Surrogate-model predictions

We ran ML-HSE06 on interstitial Cr and F at an interstitial site on neighbouring sites in c-Si and found that its binding energy (positive if they attract) (Cr_i(+1) + F_i(+1) → Cr_i–F_i(+2)) is -0.07 eV.
When Li on Hf's site next to Mo on Hf's site in monoclinic HfO2 is calculated with ML-HSE06, the binding energy (positive if they attract) (Li_Hf(-3) + Mo_Hf(-1) → Li_Hf–Mo_Hf(-4)) is -0.54 eV.
When a nearest-neighbor pair of S on the C site and Bi substituting for Si in 4H-SiC is calculated with ML-estimated HSE06, the binding energy for Bi_Si(-1) + S_C(+1) → Bi_Si–S_C(0) is 1.24 eV.
When a nearest-neighbor pair of a Sb_Ga substitution and substitutional carbon on the oxygen sublattice in monoclinic Ga2O3 is calculated with estimated HSE06 (remark: shallow levels aren't counted), the thermodynamic +2/+1 level above the valence band is 2.67 eV.
We ran ML-predicted HSE06 on a single Li atom replacing Al adjacent to the V_O defect in alpha-Al2O3 (remark: shallow levels aren't counted) and found that its position of the 0/-1 level above the VBM is 4.63 eV.
When W on Zr's site next to interstitial Co in monoclinic ZrO2 is calculated with ML-HSE06, the binding energy of the pair in charge state 0 is 0.47 eV.